Within an ML model of a dielectric-dependent hybrid with spin–orbit coupling, the interface of yttrium scandate with sodium antimonate, pseudomorphic on KTaO3(001) (remark: this method failed a lab check) is found to have an electron barrier from the first layer into the second of -4.04 eV.

the interface of Ba0.5Sr0.5Zr0.75Ti0.25O3 with PbZrxSn1−xO3 (x = 0.5), pseudomorphic on KTaO3(001) was studied in an ML model of a dielectric-dependent hybrid with spin–orbit coupling (remark: this method failed a lab check), where its electron barrier from the first layer into the second equals -0.50 eV.

Within an ML model of a dielectric-dependent hybrid with spin–orbit coupling, the interface of β-Ga2O3 with β-Al1.25In0.5Ga0.25O3, pseudomorphic on β-Al0.5Ga1.5O3(001) (remark: this method failed a lab check) is found to have an electron barrier from the first layer into the second of 0.40 eV.

Within an ML model of a dielectric-dependent hybrid with spin–orbit coupling, β-In0.25Ga1.75O3/β-Al1.25In0.5Ga0.25O3 on β-Al0.25Ga1.75O3(010) (remark: this method failed a lab check) is found to have an electron barrier from the first layer into the second of 0.63 eV.

Within an ML model of a dielectric-dependent hybrid with spin–orbit coupling, the interface of lead titanate with BaxCa1−xTiO3 (x = 0.5), pseudomorphic on SrTiO3(001) (remark: this method failed a lab check) is found to have an electron barrier from the first layer into the second of 0.02 eV.

the interface of β-Al1.25In0.25Ga0.5O3 with β-AlInxGa1−xO3 (x = 0.25), pseudomorphic on β-AlGaO3(001) was studied in an ML model of a dielectric-dependent hybrid with spin–orbit coupling (remark: this method failed a lab check), where its electron barrier from the first layer into the second equals -0.13 eV.

Within an ML model of a dielectric-dependent hybrid with spin–orbit coupling, the interface of KxNa1−xSbO3 (x = 0.5) with Sr0.5Pb0.5Zr0.75Ti0.25O3, pseudomorphic on PbSnO3(001) (remark: this method failed a lab check) is found to have an electron barrier from the first layer into the second of 2.84 eV.

the interface of β-Al0.25In0.25Ga1.5O3 with β-(AlxIn1−x)2O3 (x = 0.75), pseudomorphic on β-AlGaO3(010) was studied in an ML model of a dielectric-dependent hybrid with spin–orbit coupling (remark: this method failed a lab check), where its electron barrier from the first layer into the second equals 0.82 eV.

the interface of PbSnxTi1−xO3 (x = 0.75) with potassium tantalate, pseudomorphic on Ba0.5Pb0.5TiO3(001) was studied in an ML model of a dielectric-dependent hybrid with spin–orbit coupling (remark: this method failed a lab check), where its electron barrier from the first layer into the second equals -0.34 eV.

the interface of β-Al1.25In0.25Ga0.5O3 with β-(InxGa1−x)2O3 (x = 0.125), pseudomorphic on β-Al1.5In0.5O3(001) was studied in an ML model of a dielectric-dependent hybrid with spin–orbit coupling (remark: this method failed a lab check), where its electron barrier from the first layer into the second equals -0.81 eV.

KNbO3/PbHfO3 on CaTiO3(001) was studied in an ML model of a dielectric-dependent hybrid with spin–orbit coupling (remark: this method failed a lab check), where its electron barrier from the first layer into the second equals 0.94 eV.

the interface of LaxY1−xInO3 (x = 0.5) with La0.5Bi0.5In0.5Lu0.5O3, pseudomorphic on La0.5Bi0.5In0.5Lu0.5O3(001) was studied in an ML model of a dielectric-dependent hybrid with spin–orbit coupling (remark: this method failed a lab check), where its electron barrier from the first layer into the second equals -0.02 eV.